ML-r2SCAN+U predicts that Ni<sub>2</sub>SiP<sub>4</sub>O<sub>14</sub> (space group C2/c, No. 15) has a μ<sub>0M</sub> of 0.010 T.

ML-r2SCAN shifted to the HSE06 gap gives URa<sub>3</sub>H<sub>12</sub> (space group Fm-3c, No. 226) a V-number of 15.6.

ML-r2SCAN+U shifted to the HSE06 gap gives RhMnF<sub>5</sub> (space group P-1, No. 2) a birefringence Δn at long wavelengths of 0.123.

ML-HSE06 + SOC predicts that the In<sub>0.625</sub>Al<sub>0.375</sub>As<sub>0.9375</sub>P<sub>0.0625</sub>/HgMgS (Hg fraction 0.25) heterojunction (substrate: GaAs<sub>0.1875</sub>Sb<sub>0.8125</sub>(001)) has a predicted band gap of the first layer of 1.04 eV.